Output of a DFT surrogate for materials that may not exist

| Crystal | Space group | Case | Theory | Remark | Transition level ε(0/−) measured from the VBM [eV] |
|---|---|---|---|---|---|
| tetragonal Al1 Cu1 Ge1 S4 | P-4m2 | Ge monovacancy | ML-DD-RSH-CAM | further charges may be stable | 2.1 |
| orthorhombic KAuSe (potassium gold selenide) | Cmcm | substitutional N on the Se site | ML-HSE06 hybrid DFT | further charges may be stable | 1.7 |
| orthorhombic ordered W0.5Mo0.5S2 | Cmm2 | H in an interstitial position | ML-DD-RSH-CAM | further charges may be stable | 1.2 |
| tetragonal BaNi2O3 (barium nickel oxide) | I41/amd | Ni-on-Ba antisite defect | ML-r2SCAN with HSE06 band edges | further charges may be stable | 1.8 |
| tetragonal Ge1 S1 Se1 | P-4 | S monovacancy | ML-r2SCAN with HSE06 band edges | further charges may be stable | 2.0 |
| monoclinic YTaO4 (yttrium tantalum oxide) | C2/c | substitutional vanadium on the Y site | ML-r2SCAN with HSE06 band edges | further charges may be stable | 3.8 |
| cubic CdTe2 (cadmium telluride) | Pa-3 | substitutional Li on the Cd site | ML-HSE06 hybrid DFT | further charges may be stable | 0.0 |
| orthorhombic NaS (sodium sulfide) | P212121 | substitutional N on the S site | ML-HSE06 hybrid DFT | further charges may be stable | 2.0 |
| cubic Cu3NbS4 (copper niobium sulfide) | P-43m | substitutional Mn on the Nb site | ML-r2SCAN with HSE06 band edges | further charges may be stable | 1.6 |
| cubic SrTe (strontium telluride) | Fm-3m | substitutional P on the Sr site | ML-r2SCAN+rVV10 with HSE06 band edges | further charges may be stable | 1.5 |
| orthorhombic Al4 C1 O4 | Cmc21 | substitutional Mg on the Al site | ML-HSE06 hybrid DFT | further charges may be stable | 2.0 |
| monoclinic Pb2Ta2O7 (lead tantalum oxide) | C2 | substitutional Ti on the Ta site | ML-DD-RSH-CAM | further charges may be stable | 0.8 |
| monoclinic Mg1 O10 P2 Ti2 | P21/c | substitutional Al on the Mg site | ML-HSE06 hybrid DFT | further charges may be stable | 4.9 |
| tetragonal As1 La1 O4 | I41/amd | As-on-La antisite defect | ML-HSE06 hybrid DFT | further charges may be stable | 4.4 |
| rhombohedral ordered Mg0.5Zn0.5S0.5Se0.5 | R3m | substitutional Dy on the Mg site | ML-DD-RSH-CAM | further charges may be stable; 4f levels left out | 3.9 |
| tetragonal AgCd2GaS4 (silver cadmium gallium sulfide) | I-42m | substitutional Li on the Cd site | ML-r2SCAN with HSE06 band edges | further charges may be stable | 0.3 |